PtZn3N [#115] / ML-r²SCAN / elastic constant (C13): 115 GPa